{"compound": "InCaBr3", "space_group": "Cmcm", "method": "ML-r²SCAN and r²SCAN+rVV10", "electronic permittivity": 4.03}
{"compound": "Ta3Sc3Na2SeO15", "space_group": "C2/m", "method": "ML-DFT (r2SCAN)", "mean electron mass [electron masses]": 1.42}
{"compound": "Ru", "space_group": "P63/mmc", "system": "dilute In solute", "method": "ML-DFT (r2SCAN)", "heat of solution from its element [eV]": 1.22}
{"compound": "Ca3Au7Sn4", "space_group": "C2/m", "method": "ML-DFT (r2SCAN)", "predicted band gap [eV]": 0.00}
{"compound": "IrFeGa2O6", "space_group": "P21/m", "system": "carriers: electrons", "method": "ML-HSE06 with spin-orbit coupling where it matters, over all directions", "mean electron mass [electron masses]": 5.3}
{"compound": "CdZnTe2(001) covered by AgZn", "method": "ML-r²SCAN with HSE06 band edges", "remark": "this method failed a lab check", "electron barrier [eV]": 0.63}
{"compound": "C15H14Br2SeS2", "space_group": "P-1", "method": "ML-r²SCAN+rVV10", "hole mass [m_e]": 6.0}
{"compound": "AlCa2Li", "space_group": "Fm-3m", "system": "one calcium and one aluminum atom with their lattice sites swapped, charge: 0", "method": "ML-DFT (r2SCAN)", "energy to exchange two nearby atoms [eV]": 2.28}
{"compound": "HfRh3 on Ge(001)", "method": "ML-DFT (r2SCAN)", "interface energy [J/m²]": 0.22}
{"compound": "EuCrGeO5", "space_group": "Pbam", "method": "ML-hybrid DFT (HSE06)", "predicted band gap [eV]": 2.04}
{"compound": "Al2O3 with a crystalline IrRe overlayer, with 2 O/nm² at the interface", "method": "ML-DFT (r2SCAN)", "remark": "a learned potential made the glass; this method failed a lab check", "effective work function [eV]": 5.13}
{"compound": "Rh6Cu2MgS12", "space_group": "R-3c", "method": "ML-DFT (r2SCAN)", "mean linear thermal expansion at 300 K [ppm/K]": 8.4}
{"compound": "K14La7PCl40", "space_group": "P-1", "system": "(001) surface, from the bulk band edges", "method": "ML-r²SCAN+rVV10", "ionization potential [eV]": 6.68}
{"compound": "Pm-3m VTc(110) on P41212 Hf5Si4(001)", "method": "ML-r²SCAN+rVV10", "remark": "this method failed a lab check", "work of separation [J/m²]": 4.29}
{"compound": "Ba7I2Br12", "space_group": "P-3m1", "system": "(0001) facet", "method": "ML-DFT (r2SCAN)", "ionization potential [eV]": 7.25}
{"compound": "GaIrAg2", "space_group": "P2/m", "method": "ML-DFT (r2SCAN)", "plasma frequency [eV]": 5.79}